Formula & Symmetry & Case & Method & Workfunction [eV] \\
\hline
MgCoGe & Pnma & (001) surface & ML-r²SCAN & 3.6 \\